Surrogate-model predictions

compound & functional & remark & ideal work of separation [J m⁻²] \\
\hline
fluorite-type DyH2(110) on top of rhombohedral HgIn(10-14) & ML-predicted r2SCAN+rVV10 & - & 1.42 \\
perovskite YScO3(100) on top of cubic Rb2Se(110) & ML-predicted r2SCAN+rVV10 & - & 0.92 \\
tetragonal TiAl(101) on top of hexagonal Ho(10-10) & ML-predicted r2SCAN+rVV10 & - & 2.82 \\
hexagonal C(0001) on top of cubic CuCl(111)A & ML-predicted r2SCAN+rVV10 & this method failed a lab check: work of separation & 0.23 \\
hexagonal ZrB2(10-11) on top of CsCl-type SmRh(100) & ML-predicted r2SCAN+rVV10 & - & 4.22 \\
interface between RuAl(110) and V-ended V3Si(001) & ML-predicted r2SCAN+rVV10 & this method has passed no lab check, and failed one on pairs that react & 4.21 \\
hexagonal Re(0001) on top of tetragonal VNi3(001) & ML-predicted r2SCAN+rVV10 & - & 6.1 \\
Pm-3m Ti3InN(111) on P4/mmm BaNb7O9(001) & ML-predicted r2SCAN+rVV10 & - & 2.17 \\
chalcopyrite CuAlTe2(110) on top of cubic MgRh2O4(110) & ML-predicted r2SCAN+rVV10 & - & 2.21 \\
interface between Re(0001) and TaSi2(10−11) & ML-predicted r2SCAN+rVV10 & this method has passed no lab check, and failed one on pairs that react & 4.16 \\
pyrochlore La2Sn2O7(100) on top of cubic ZnS(100) & ML-predicted r2SCAN+rVV10 & - & 2.25 \\
Pm-3m TbMg(110) on Ibam SiS2(110) & ML-predicted r2SCAN+rVV10 & this method failed a lab check: work of separation & 1.4 \\
cubic LaSb(100) on top of tetragonal Nb3Si(100) & ML-predicted r2SCAN+rVV10 & - & 1.92 \\
monoclinic MoO2(010) on top of tetragonal Ta2Ni(110) & ML-predicted r2SCAN+rVV10 & - & 3.99 \\
cubic LaSe(100) on top of orthorhombic Ba3P4(100) & ML-predicted r2SCAN+rVV10 & this method failed a lab check: work of separation & 0.84 \\
bct Pa(101) on top of rhombohedral Sr2NBr(10-11) & ML-predicted r2SCAN+rVV10 & this method failed a lab check: work of separation & 1.75 \\
hexagonal Dy(0001) on top of hexagonal Hf(10-11) & ML-predicted r2SCAN+rVV10 & - & 2.91 \\
α-W(110) on top of orthorhombic FeB(001) & ML-predicted r2SCAN+rVV10 & - & 5.09 \\
tetragonal TiAlN2(001) [rock salt (100)] on top of rhombohedral LiTaO3(11-20) & ML-predicted r2SCAN+rVV10 & this method failed a lab check: work of separation & 2.7 \\
cubic CoAl(110) on top of hexagonal LaCu2(10-11) & ML-predicted r2SCAN+rVV10 & - & 2.84 \\
tetragonal HfO2(001) on top of pyroxene-type BiGaO3(100) & ML-predicted r2SCAN+rVV10 & - & 1.47 \\
orthorhombic Ta3N5(001) on top of rhombohedral InF3(01-12) & ML-predicted r2SCAN+rVV10 & - & 1.14 \\
tetragonal Hf2Ge(101) on top of orthorhombic BaAu2P4(001) & ML-predicted r2SCAN+rVV10 & this method failed a lab check: work of separation & 2.92 \\
hexagonal Mg(10-11) on top of hexagonal Ti2AlC(0001) & ML-predicted r2SCAN+rVV10 & - & 2.58 \\